Estimated by a model fitted to DFT

Compound & Case & Functional & Remark & Result \\
\hline
4H-SiC & O_C substitutional defect in the first coordination shell of Cr on the Si sublattice & ML-predicted HSE06 & shallow levels aren't counted & distance of the +2/+1 level below the conduction band 1.99 eV \\
monoclinic HfO2 & Br_O-Nb_Hf complex & ML-HSE06 & shallow levels aren't counted & ε(+1/0) measured down from the conduction band edge 1.65 eV \\
bulk hexagonal BN & Mg on B's site next to interstitial C & ML-estimated HSE06 & shallow levels aren't counted & depth of the -2/-3 level below the CBM 0.46 eV \\